Estimates, from a fitted model

# ML-estimated lattice parameter c [Å]; ML-estimated elastic modulus E [GPa]
MoNiSb8 [P-31c, trigonal], 9.8 110
CsO2Sc [R-3m, rhombohedral], 18.0 120
Ho2InSn2 [P4/mbm, tetragonal], 4.38 79
SrAgAs0.6Sb0.4 [P63/mmc, hexagonal], 9.6 79
Al2CaGd2O7 [I4/mmm, tetragonal], 13.8 266
LaFe0.31Ba0.69O3 [R-3c, rhombohedral], 18.5 128
Ga2GeV5 [I4/mcm, tetragonal], 5.8 220
GaLa3NiO7 [P63, hexagonal], 7.3 144